Compound, Space group, Case, Functional, Percentage of lattice thermal conductivity from wave-like tunnelling
B8BaCa7IrO40Ru7, "C2/c, No. 15", temp. 300 K, ML-DFT-r2SCAN, 14